Approximate values from a learned model for known or invented materials (not simulated directly)

We ran ML-r²SCAN with HSE06 band edges on the point defect As(S) in triclinic ordered AgCd0.5Zn1.5GaS4 (P1) (remark: further charges may be stable) and found that its ε(0/-1) − E_v is 1.07 eV. When the point defect In(Si) in orthorhombic CdCu2SiTe2S2 (Fmm2) is calculated with ML-hybrid DFT (HSE06) (remark: further charges may be stable), the ε(0/-1) − E_v is 0.10 eV. When the point defect Si(Sb) in orthorhombic Mg2SbN3 (Cmc2_1) is calculated with ML-r²SCAN with HSE06 band edges (remark: further charges may be stable), the ε(0/-1) − E_v is 1.19 eV. We ran ML-DD-RSH-CAM on the point defect C(As) in tetragonal ZnBaAsF (P4/nmm) (remark: further charges may be stable) and found that its ε(0/-1) − E_v is 0.81 eV. When N vacancy in Ga2AuN3 (Imm2) is calculated with ML-DD-RSH-CAM (remark: further charges may be stable), the ε(0/-1) − E_v is 1.20 eV. We ran ML-r²SCAN with HSE06 band edges on Cr on Sn's site in SnO2 (Pbcn) (remark: further charges may be stable) and found that its ε(0/-1) − E_v is 2.52 eV. When P on In's site in InGaP2 (P-4m2) is calculated with ML-hybrid DFT (HSE06) (remark: further charges may be stable), the ε(0/-1) − E_v is 1.71 eV. We ran ML-hybrid DFT (HSE06) on W on Ta's site in KTaO3 (C2/m) (remark: further charges may be stable) and found that its ε(0/-1) − E_v is 4.83 eV. When the point defect O(F) in tetragonal BiOF (P4/nmm) is calculated with ML-DD-RSH-CAM (remark: further charges may be stable), the ε(0/-1) − E_v is 1.53 eV. We ran ML-r²SCAN with HSE06 band edges on the point defect O(As) in tetragonal ordered BeSn0.5Si0.5As2 (I-4) (remark: further charges may be stable) and found that its ε(0/-1) − E_v is 0.55 eV. When P on S's site in Ga2S3 (Cc) is calculated with ML-hybrid DFT (HSE06) (remark: further charges may be stable), the ε(0/-1) − E_v is 0.82 eV. We ran ML-hybrid DFT (HSE06) on the point defect Ga(Sn) in monoclinic SnHgZn2Se3S (Cm) (remark: further charges may be stable) and found that its ε(0/-1) − E_v is 0.27 eV. We ran ML-r²SCAN with HSE06 band edges on the point defect Se(P) in monoclinic ZnP2 (P2_1/c) (remark: further charges may be stable) and found that its ε(0/-1) − E_v is 1.09 eV. We ran ML-DD-RSH-CAM on O on P's site in Ga2AsP (P-4m2) (remark: further charges may be stable) and found that its ε(0/-1) − E_v is 1.14 eV. We ran ML-hybrid DFT (HSE06) on the point defect O(Zn) in tetragonal ZnSrO2 (P-4m2) (remark: further charges may be stable) and found that its ε(0/-1) − E_v is 1.72 eV. When N on O's site in B2O3 (Fdd2) is calculated with ML-hybrid DFT (HSE06) (remark: further charges may be stable), the ε(0/-1) − E_v is 3.53 eV.